These calculated values have been blurred a little, so none is exact

Compound  Space group  System  Theory  Remark  Result
cubic Y$_2$O$_3$  -  Y-site vacancy (V$_{\mathrm{Y}}$)  approximate HSE06 hybrid DFT  -  transition level (3−/0) above E$_v$ 1.54 eV
monoclinic HfO2  P21/c  N on O's site next to Sc on Hf's site  approximate HSE06 hybrid DFT  N_O–Sc_Hf(+3) has rearranged away from the named sites  triple donor level (2+/3+) above E$_v$ 1.42 eV